Machine-learning estimates, not calculations

[ML-predicted HSE06] silicon, single Cl interstitial as a nearest neighbour of the Ag-on-Si substitution (remark: shallow levels aren't counted): transition level below conduction band (+1/0) = 0.76 eV
[ML-predicted HSE06] monoclinic ZrO2, P replacing a Zr atom next to a missing O atom: binding energy (positive if they attract) (P_Zr(-1) + v_O(0) → P_Zr–v_O(-1)) = 1.11 eV
[ML-estimated HSE06] zinc-blende ZnTe, Li_i defect adjacent to a vacancy left by a missing Te atom: binding energy associated with v_Te(0) + Li_i(+1) → v_Te–Li_i(+1) = 0.42 eV
[ML-estimated HSE06] monoclinic HfO2 [P21/c], single Be interstitial immediately neighbouring one S atom in place of a host O atom: complex binding energy for total charge +4 = -0.62 eV
[ML-estimated HSE06] wurtzite AlN [P63mc], In_Al-Zr_Al complex (remark: shallow levels aren't counted): charge transition level (0/-1) below the conduction band minimum = 0.55 eV
[ML-predicted HSE06] bixbyite In2O3, one Mo atom in place of a host In atom directly beside the Be_i defect (remark: shallow levels aren't counted): transition level below conduction band (+3/+2) = 0.32 eV
[ML-r2SCAN] Si3N4, interstitial In in charge state +3, β-phase: rate-limiting migration barrier = 0.17 eV
[ML-predicted r2SCAN] SiC [F-43m], Sc migration by the vacancy mechanism, 3C, on C's site, paired with a vacancy of C, charge +3: migration barrier = 5.6 eV
[ML-estimated HSE06] rock-salt MgO, Al occupying one Mg site directly beside interstitial Cu: binding energy (positive if they attract) (Al_Mg(+1) + Cu_i(-1) → Al_Mg–Cu_i(0)) = 0.95 eV
[surrogate HSE06] HfSiO4 [I41/amd], empty Hf lattice site directly beside As at a site normally held by O: association energy for As_O(+1) + v_Hf(0) → As_O–v_Hf(+1) = 7.68 eV
[ML-estimated HSE06] zinc-blende BAs, nearest-neighbour configuration of Sn substituting for B and a single Zr atom replacing B: energy released by the reaction Sn_B(+1) + Zr_B(+1) + 2 e⁻ → Sn_B–Zr_B(0) = -0.32 eV
[ML-HSE06] wurtzite GaN, nearest-neighbour configuration of substitutional B on the Ga site and Cl on the N sublattice: binding energy of the pair in charge state 0 = 1.26 eV